Mg2Cu2RuN6O12 [R-3] / ML-HSE06 / estimated bandgap: 2.73 eV
K2Pd [Fm-3m], (111)-oriented surface / ML-r²SCAN / IP: 2.52 eV